Learned estimates of DFT results for real and hypothetical materials.

Calculations on Ba2LaO4Y (#10) with ML-r2SCAN yield a dip reflectance of 4 %.